Surrogate-model predictions (not first-principles results):

Task: estimate the ML-r2SCAN+rVV10 result for the interface between TiN(001) and orthorhombic perovskite-type NaTaO3(010).
Answer: interfacial separation 2.13 angstrom

Task: estimate the ML-r2SCAN+rVV10 result for the interface between CuPd(110) and rhombohedral perovskite-type LaAlO3(11−20).
Answer: interfacial separation 1.87 angstrom

Task: estimate the ML-r2SCAN+rVV10 result for the interface between Pt(111) and rock salt-type TiC(110).
Answer: interfacial separation 1.73 angstrom

Q: What does ML-r2SCAN+rVV10 give for the interface between Ni(001) and rock salt-type ZrC(001)?
A: The interfacial separation is 1.78 angstrom.

Task: estimate the ML-r2SCAN+rVV10 result for the interface between Cu(001) and C-terminated antiperovskite-type Ti3AlC(001).
Answer: interfacial separation 1.78 angstrom

Q: What does ML-r2SCAN+rVV10 give for CoAl(110) on CoSi(110) (FeSi structure)?
A: The interfacial separation is 1.63 angstrom.

Q: What does ML-r2SCAN+rVV10 give for the interface between Rh(001) and molybdenum disilicide-type WSi2(001)?
A: The interfacial separation is 1.66 angstrom.

Q: What does ML-r2SCAN+rVV10 give for the interface between In(101) and molybdite-type MoO3(100)?
A: The interfacial separation is 2.10 angstrom.

Q: What does ML-r2SCAN+rVV10 give for the interface between Fe(110) and orthorhombic perovskite-type CaSnO3(001)?
A: The interfacial separation is 1.19 angstrom.

Q: What does ML-r2SCAN+rVV10 give for Ag(111) on Ti-ended Ti2SC(0001) (211 MAX structure)?
A: The interfacial separation is 2.47 angstrom.

Task: estimate the ML-r2SCAN+rVV10 result for the interface between Mg(0001) and Sr-terminated orthorhombic perovskite-type SrHfO3(101).
Answer: interfacial separation 2.68 angstrom

Task: estimate the ML-r2SCAN+rVV10 result for the interface between Ni(111) and rock salt-type TaC(001).
Answer: interfacial separation 1.99 angstrom

Q: What does ML-r2SCAN+rVV10 give for the interface between Pb(111) and Si-terminated X1 oxyorthosilicate-type La2SiO5(010)?
A: The interfacial separation is 2.50 angstrom.

Task: estimate the ML-r2SCAN+rVV10 result for the interface between Pt(111) and wurtzite-type ZnO(10−10).
Answer: interfacial separation 2.15 angstrom

Q: What does ML-r2SCAN+rVV10 give for the interface between Pb(001) and Ta-terminated CuAl2-type Ta2B(001)?
A: The interfacial separation is 2.44 angstrom.

Q: What does ML-r2SCAN+rVV10 give for NiAl(110) on TiO2(110) (brookite structure)?
A: The interfacial separation is 1.73 angstrom.